Estimated by a model fitted to DFT

## monoclinic Ga2O3, complex of a strontium substitutional on gallium and a tellurium substitutional on oxygen
surrogate HSE results
remark: shallow levels aren't counted
(1+/3+) thermodynamic transition level above the valence band edge: 1.35 eV

## c-BN, complex of an aluminum substitutional on boron and a calcium substitutional on boron
ML-predicted HSE results
binding energy of the complex for Al_B⁰ + Ca_B⁰ → (Al_B-Ca_B)⁰ (energy released on pairing): 0.16 eV

## theta-Al2O3, complex of a germanium substitutional on aluminum and an aluminum vacancy
estimated HSE results
binding energy of the complex for Ge_Al¹⁻ + V_Al³⁻ → (Ge_Al-V_Al)⁴⁻ (energy released on pairing): -0.8 eV

## 3C-SiC in F-43m, No. 216, phosphorus interstitial migration, q=+1
ML-HSE results
migration barrier: 1.97 eV